Approximate values: calculated results with some random noise added.

In this work, the E$_{bind}$ (($\mathrm{Ag_{Zn}}$-$\mathrm{Al_{Zn}}$)$^{0}$ from $\mathrm{Ag_{Zn}}^{-}$ + $\mathrm{Al_{Zn}}^{+}$, isolated defects minus complex) for a pair made of Ag incorporated on the Zn sublattice and Al incorporated on the Zn sublattice in wurtzite zinc(II) oxide (#186) at the approximate r2SCAN level is 0.5 eV.
We report the approximate PBE0 ε(2+/+) − E$_v$ for a pair made of C incorporated on the O sublattice and N incorporated on the O sublattice in monoclinic hafnium dioxide (remark: a level of C_O–N_O may be missing) as 3.8 eV.
For the E$_{bind}$ (($\mathrm{Li_{Al}}$-$\mathrm{H_{i}}$)$^{0}$ from $\mathrm{Li_{Al}}^{-}$ + $\mathrm{H_{i}}^{+}$, isolated defects minus complex) for Li on Al's site next to interstitial H in wurtzite AlN (P63mc), the approximate HSE06 value is about 1.9 eV.
The predicted three-dimensional migration energy for migration of the B interstitial in zircon-type ZrSiO$_4$ (1- charge state), using approximate HSE06, is 1.1 eV.
Applied to B substituting for Ge on the film side of the interface between Ge and amorphous Ti$_{0.50}$Ge$_{0.50}$ (sample 3, site 5, coordinated by 5 Ti and 3 Ge), approximate HSE06 with spin–orbit coupling gives the energy of segregation from the bulk as about 0.41 eV.
Based on approximate r2SCAN+rVV10 with HSE06 band edges, the valence band offset (BiI$_3$ relative to GaS) for 1L-GaS/1L-BiI$_3$ (remark: this method failed a lab check: barrier for holes) is estimated at about 0.2 eV.
Approximate r2SCAN+rVV10 with HSE06 band edges predicts the conduction band offset (WS$_2$ relative to Mo$_{0.25}$W$_{0.75}$Te$_2$) for 1L-WS$_2$/1L-Mo$_{0.25}$W$_{0.75}$Te$_2$ to be -0.5 eV.
For 1L-WSeS/1L-MoS$_2$, we find the approximate r2SCAN+rVV10 with HSE06 band edges conduction band offset (WSeS relative to MoS$_2$) to be about 0.37 eV.
In the approximate r2SCAN+rVV10 with HSE06 band edges description of 1L-Bi$_2$Te$_2$S/1L-MoSi$_2$N$_4$ (remark: this method failed a lab check: barrier for holes), the valence band offset (MoSi$_2$N$_4$ relative to Bi$_2$Te$_2$S) is -0.30 eV.
Here the ε(2+/0) − E$_v$ for a pair made of a substitutional Al atom and the C self-interstitial in carbon (#227) (remark: Al_C–C_i(+2) has rearranged away from the named sites) is given by approximate r2SCAN as 0.93 eV.
The predicted metastable E$_c$ − ε(2+/+) for a pair made of Ga incorporated on the Al sublattice and an O vacancy in theta-aluminium oxide (remark: Ga_Al–v_O(+2) has rearranged away from the named sites), using approximate HSE06, is about 4.17 eV.
The three-dimensional migration energy obtained with approximate r2SCAN for Ni migration by the interstitial mechanism in TiO2 (I41/amd, anatase, charge +2, unpaired electrons: 2) is about 0.4 eV.
Density functional theory with approximate HSE06 puts the metastable E$_c$ − ε(2+/+) for F on N's site next to In on Ga's site in wurtzite GaN (P63mc) at about 0.92 eV.
